Rough figures, taken from calculations and perturbed at random.

Estimated complex binding energy (isolated defects minus complex) for Si_In⁺ + V_O²⁺ ⇌ (Si_In–V_O)³⁺ for the Si_In–V_O complex in bixbyite In₂O₃ (approximate r2SCAN): about 0.43 eV.
The value we adopt for the approximate r2SCAN monovacancy formation energy of the Nb–vacancy pair moving on the Ni sublattice in Ni (Fm-3m, no. 225, fcc) is about 0.97 eV.
Next is a TaAl₃/AlN(000-1) Schottky junction (remark: this method failed its lab check), where approximate r2SCAN with HSE06 band edges puts the n-type SBH at 1.35 eV.
Approximate r2SCAN | Rh solute in Au at 550 K | free energy of solute segregation to grain boundaries | 0.10 eV
We report the approximate HSE06 + spin-orbit coupling conduction-band edge of AlAs₀.₀₆₂₅P₀.₉₃₇₅ above that of Al₀.₈₁₂₅Ga₀.₁₈₇₅P for Al0.8125Ga0.1875P/AlAs0.0625P0.9375 on AlAs0.0625P0.9375(110) as 0.16 eV.
Q: What is the approximate HSE06 + spin-orbit coupling conduction-band edge of InAs₀.₆₂₅P₀.₃₇₅ above that of InAs₀.₉₃₇₅P₀.₀₆₂₅ for the InAs₀.₉₃₇₅P₀.₀₆₂₅–InAs₀.₆₂₅P₀.₃₇₅ heterointerface on InAs(001)? A: about 0.37 eV.
What does approximate HSE06 give for the metastable E_CBM - E(−/2−) of V_Si in quartz (SiO₂) (P3₂21, no. 154) (remark: the host may rearrange around v_Si(-2))? about 4.0 eV.
If approximate r2SCAN is used for interstitial Pd diffusion in ZrSiO₄ (I4₁/amd, no. 141, zircon-type, 2+ charge state), the resulting migration barrier along [0 0 1] is about 0.65 eV.
The approximate r2SCAN+rVV10 with HSE06 band edges functional places the valence-band edge of WTeS above that of PtSe₂ for a bilayer with PtSe₂ on top of WTeS (remark: this method failed a lab check: barrier for holes) at about 0.12 eV.
